Estimates for ideal, clean interfaces

{"compound": "cubic GaN(110) with a CoPt(001) overlayer", "method": "surrogate r2SCAN+rVV10", "remark": "this method failed a lab check: work of separation", "work of separation W_sep [J m⁻²]": 2.63}
{"compound": "cubic CdSe(111)A with a NbIr(101) overlayer", "method": "surrogate r2SCAN+rVV10", "remark": "this method failed a lab check: work of separation", "work of separation W_sep [J m⁻²]": 1.82}
{"compound": "NaI(110) with a TiAl(001) overlayer", "method": "surrogate r2SCAN+rVV10", "remark": "this method failed a lab check: work of separation", "work of separation W_sep [J m⁻²]": 0.72}
{"compound": "Be(10-10) with a TiAl3(112) overlayer", "method": "surrogate r2SCAN+rVV10", "work of separation W_sep [J m⁻²]": 2.91}